Estimates, from a fitted model

Columns: ML-estimated formation enthalpy [eV/at.]; ML-estimated maximum zone-centre phonon frequency [wavenumbers]; ML-estimated bulk modulus [GPa]; ML-estimated Young's modulus [GPa]; ML-estimated shear modulus [GPa]
Al₄SiS₄ | -1.0 506 50 73 29.5
C₆O₁₁ | -1.4 2401 6.7 9.3 3.85
NdRu₆Sn₆ intermetallic | -0.31 279 144 183 70
sodium chromium indium selenide (NaCrIn₂Se₅) | -0.77 268 41.9 51 19.7
Ba(BH₄)₂ | -0.38 2363 21.7 27.1 10.8
rhombohedral chromium titanium selenide (Cr₁.₉₃Ti₀.₀₃Se₃) [R-3, #148] | -0.70 283 63 90 36.7
K₂O₁₀PdRh₂Se₂ | -1.2 850 48.9 63 24.5
Ba₇Sn₃₉ intermetallic | -0.36 133 39.0 41.6 14.9
orthorhombic NbNi₂ intermetallic [Immm, #71] | -0.23 248 201 221 80
YBeSiO₄F | -3.6 1088 137 185 73
Ta7Pd | -0.10 192 212 208 75
Ba3Pd | -0.34 111 14.0 15.9 6.1
NBr | 0.23 989 7.5 11.1 4.25
monoclinic zinc germanide (ZnGe) [C2/m, #12] | 0.00 236 67 92 36.2
VNi8 | -0.09 290 201 238 88
Ir0.67Se1.88Te0.12 | -0.39 264 92 120 48.5